A fitted model's guesses:

crystal	symmetry	functional	remark	result
junction between YLuO₃ and silver niobate, coherently strained to (001)-oriented Ba₀.₅Pb₀.₅TiO₃	-	an ML model of a dielectric-dependent hybrid with spin–orbit coupling	this method failed a lab check	CBO (AgNbO₃ − YLuO₃) -3.8 eV
junction between Al₀.₃₇₅Ga₀.₆₂₅As₀.₂₅Sb₀.₇₅ and In₀.₁₈₇₅Al₀.₅Ga₀.₃₁₂₅As, coherently strained to (001)-oriented InAs	-	ML-HSE06 with spin–orbit coupling	this method failed a lab check	CBO (In₀.₁₈₇₅Al₀.₅Ga₀.₃₁₂₅As − Al₀.₃₇₅Ga₀.₆₂₅As₀.₂₅Sb₀.₇₅) -0.4 eV
glassy aluminum-strontium-germanium-selenium (32 at.% Al, 19 at.% Sr, 25 at.% Ge and 24 at.% Se)	-	ML-r2SCAN+rVV10	a learned potential made the glass	Young's modulus of elasticity 56 GPa
B1 N5 O6 Sc12(011̄1)	No. 164	ML-RPBE	-	E_ads of CO (RPBE) -1.8 eV